Q: What does ML-r2SCAN+rVV10 with HSE06 band edges give for a Pt(001) coating on thortveitite-type Y$_{2}$Si$_{2}$O$_{7}$(111)?
A: The barrier height Φ$_{Bn}$ is 3.26 eV.

Q: What does ML-r²SCAN give for monoclinic Ca$_{4}$HgO$_{5}$ (C2/m)?
A: The bulk modulus B$_{0}$ is 117 GPa.